Estimated by a model fitted to DFT

crystal; functional; ideal work of separation (W_sep) [J/m²]
Fm-3m HfO2(111) on P63mc AlN(0001)B; surrogate r2SCAN+rVV10; 3.11
P42/n Zr3Si(110) on Fd-3m ZrW2(110); surrogate r2SCAN+rVV10; 4.97